Output of a DFT surrogate for materials that may not exist

According to ML-r²SCAN, rhombohedral TbOBr (R-3m, rhombohedral) has a transverse sound speed of 1.83 km/s. At the ML-r²SCAN level, orthorhombic TiSiMo6 (Aea2, orthorhombic) shows a transverse sound speed of 3.62 km/s. According to ML-r²SCAN, tetragonal GaMn4Ca2Ge3 (P-4m2, tetragonal) has a transverse sound speed of 2.88 km/s. At the ML-r²SCAN level, CaYAgGe2 (C2/m) shows a transverse sound speed of 2.74 km/s.